A fitted model's guesses for possibly hypothetical materials:

Crystal & Symmetry & Case & Functional & Work function [eV] \\
\hline
La2Pd2Au15 & R-3m & (10-17) surface & ML-r²SCAN & 4.46 \\
Ta2NbGa3Mo6 & Immm & (101) surface & ML-r²SCAN & 4.25 \\
PrGa2In4 & Pnma & (101) surface & ML-r²SCAN & 3.94 \\
BiIn3Se4 & I4/mmm & (100) surface & ML-r2SCAN+rVV10 & 4.28 \\